Formula & Functional & Remark & Valence-band offset (first layer minus the second layer) [eV] \\
\hline
β-Al1.5Ga0.5O3–β-Al0.75Ga1.25O3 heterointerface on a (001) β-Al0.25Ga1.75O3 substrate & an ML model of a dielectric-dependent hybrid + spin-orbit coupling & this method failed a lab check & -0.22 \\
Ba0.5Pb0.5Hf0.25Sn0.75O3–Sr0.5Pb0.5Sn0.75Ti0.25O3 heterointerface on a (001) Sr0.5Pb0.5ZrO3 substrate & an ML model of a dielectric-dependent hybrid + spin-orbit coupling & this method failed a lab check & -0.42 \\
PbZrO3/SrZr0.75Ti0.25O3 on BaHf0.25Ti0.75O3(001) & an ML model of a dielectric-dependent hybrid + spin-orbit coupling & this method failed a lab check & 1.14 \\
β-Ga2O3–β-Al0.5In0.5GaO3 heterointerface on a (−201) β-Ga2O3 substrate & an ML model of a dielectric-dependent hybrid + spin-orbit coupling & this method failed a lab check & -0.41 \\
K0.5Na0.5NbO3–KTa0.5Nb0.5O3 heterointerface on a (001) SrSnO3 substrate & an ML model of a dielectric-dependent hybrid + spin-orbit coupling & this method failed a lab check & 0.12 \\
β-In0.5Ga1.5O3–β-Al0.75In0.5Ga0.75O3 heterointerface on a (001) β-Al1.5In0.5O3 substrate & an ML model of a dielectric-dependent hybrid + spin-orbit coupling & this method failed a lab check & 0.03 \\
β-In0.25Ga1.75O3–β-In0.25Ga1.75O3 heterointerface on a (010) β-Al0.25Ga1.75O3 substrate & an ML model of a dielectric-dependent hybrid + spin-orbit coupling & this method failed a lab check & 0.00 \\
AgTa0.25Nb0.75O3–SrSnO3 heterointerface on a (001) BaHf0.75Ti0.25O3 substrate & an ML model of a dielectric-dependent hybrid + spin-orbit coupling & this method failed a lab check & 1.20 \\
CaHfO3/NaNbO3 on MnHfO3(001) & an ML model of a dielectric-dependent hybrid + spin-orbit coupling & this method failed a lab check & -0.52 \\
β-Al0.75In0.25GaO3–β-Al0.5In0.25Ga1.25O3 heterointerface on a (001) β-Ga2O3 substrate & an ML model of a dielectric-dependent hybrid + spin-orbit coupling & this method failed a lab check & -0.09 \\
BiSc0.75In0.25O3/BaHf0.25Ti0.75O3 on SrTiO3(001) & an ML model of a dielectric-dependent hybrid + spin-orbit coupling & this method failed a lab check & 1.06 \\
KTaO3–YSc0.5Lu0.5O3 heterointerface on a (001) Sr0.5Ca0.5SnO3 substrate & an ML model of a dielectric-dependent hybrid + spin-orbit coupling & this method failed a lab check & -0.30 \\
β-AlGaO3–β-Al0.75In0.25GaO3 heterointerface on a (001) β-Al0.5Ga1.5O3 substrate & an ML model of a dielectric-dependent hybrid + spin-orbit coupling & this method failed a lab check & -0.11 \\
CaHfO3/CaSnO3 on PbTiO3(001) & an ML model of a dielectric-dependent hybrid + spin-orbit coupling & this method failed a lab check & 0.44 \\
PbTiO3–Na0.5Ag0.5SbO3 heterointerface on a (001) KTa0.75Nb0.25O3 substrate & an ML model of a dielectric-dependent hybrid + spin-orbit coupling & this method failed a lab check & 0.55 \\
β-Al0.5In0.25Ga1.25O3–β-AlIn0.25Ga0.75O3 heterointerface on a (−201) β-Al0.5In0.5GaO3 substrate & an ML model of a dielectric-dependent hybrid + spin-orbit coupling & this method failed a lab check & 0.22 \\